WO3 (Pbcn, #60), F(O) defect | ML-HSE06 (remark: further charges may be stable) | transition level above valence band (+1/0) 2.87 eV
U4Sn3Te5 (R3, #146) | ML-r2SCAN | resistivity at 300 K 123 μΩ cm
Si0.59375Ge0.40625/GaAs0.1875P0.8125 on GaAs(001) | ML-HSE06+SOC (remark: this method failed a lab check) | hole barrier from the first layer into the second 0.34 eV
melt-quenched amorphous Co73P27 | ML-r2SCAN (remark: a learned potential made the glass; the modulus is about 15% above a fully relaxed glass's) | Young's modulus 174 GPa
Li8Ca5MgSi4N12 (P2/m, #10) | ML-r2SCAN | bulk modulus 114 GPa
MgAl2O4(111) [Fd-3m] with a Cu(111) [Fm-3m] overlayer, fit 2 | ML-r²SCAN+rVV10 (remark: this method failed a lab check) | work of separation 1.92 J/m²
CsCdNpTe3 (Cmcm, #63), (011) surface | ML-r2SCAN | ionization potential 4.34 eV
NbNiGe (F-43m, #216) | ML-r2SCAN (remark: without LO-TO splitting) | highest zone-center phonon frequency 244 cm⁻¹